Learned estimates of DFT results for known or invented materials:

ML-r2SCAN meta-GGA run on trigonal LaMg2Au4Zn (P321) finished: colour CIELAB (L*) = 83.9
ML-r2SCAN meta-GGA run on cubic LaMgNbAu (F-43m) finished: colour CIELAB (L*) = 80.4
ML-r2SCAN+rVV10 run on tetragonal Pr6Sn2Pb3SeS4 (P4/nmm) finished: colour CIELAB (L*) = 68.6
ML-r2SCAN meta-GGA run on tetragonal Cr8FeB9Mo3 (I4/mmm) finished: colour CIELAB (L*) = 80.1